Compound & Symmetry & System & Theory & Remark & Result \\
\hline
ordered Y$_{6}$Al$_{1.5}$Ga$_{0.5}$O & Cm, No. 8 & - & ML-r2SCAN meta-GGA & - & direction-averaged coefficient of linear thermal expansion (CLTE) at room temperature 11 ×10⁻⁶ K⁻¹ \\
BaCd$_{4}$SiSn$_{2}$O$_{11}$ & P-1, No. 2 & - & ML-r2SCAN meta-GGA & - & predicted electronic band gap 2.0 eV \\
CoGa & C2/m & (001) surface & ML-r²SCAN+rVV10 & - & E$_{surf}$ 1.8 J/m2 \\
ordered CuSn$_{0.5}$Si$_{0.5}$Se$_{2}$ & I-4, No. 82 & - & ML-r2SCAN meta-GGA & - & heat of formation -0.3 eV atom⁻¹ \\
Ca3Sc4Cu4 & Immm & - & ML-DFT (PBEsol) & - & predicted electronic band gap 0.0 eV \\
amorphous C69Ca22Al9 oxide & - & - & ML-r²SCAN+rVV10 & a learned potential made the glass & volumetric mass density 2.9 g/cm^3 \\
α-Cr & - & dilute Pt solute & ML-r2SCAN meta-GGA & - & enthalpy of solution from the pure element -0.2 eV \\
a-Zn–Sb–S (26 at.% Zn, 10 at.% Sb and 64 at.% S) & - & - & ML-r²SCAN with HSE06's shift & a learned potential made the glass; this method failed a lab check & predicted Tauc optical gap 2.0 eV \\
Pt3Sn(111) on Na2O(111) (antifluorite structure) & - & - & ML-r²SCAN+rVV10 with HSE06 band edges & - & electron barrier height 2.3 eV \\
Sm$_{2}$SiO$_{4}$Se & Pbcm, No. 57 & - & ML-r2SCAN meta-GGA & - & isotopically pure average lattice thermal conductivity at room temperature (r2SCAN, BTE) 2.8 W/(m·K) \\
KTl2AlF6 & Fm-3m & - & ML-r2SCAN meta-GGA & - & heat of formation -3.0 eV atom⁻¹ \\
Sr$_{5}$P$_{3}$O$_{12}$F & P2$_{1}$, No. 4 & - & ML-r²SCAN+rVV10 & - & shear modulus μ 39 GPa \\